Within ML-r2SCAN+rVV10, In₂Se₃ in bilayer form (remark: this method failed a lab check) is found to have a W_sep of 0.297 J m⁻².

Within ML-hybrid DFT (HSE06), the (010) surface of Ti2Ge3SiF18 (space group P-1) (from the bulk band edges) is found to have an ionization potential of 9.19 eV.

the ML TiS₃/Ru (0001) interface was studied in ML-r2SCAN+rVV10 with HSE06 band edges (remark: this method failed a lab check), where its Ec − EF at the interface equals 0.09 eV.

NiAl(110) on SiO2(111) (α-cristobalite structure) was studied in ML-r2SCAN+rVV10 with HSE06 band edges, where its Ec − EF at the interface equals 4.49 eV.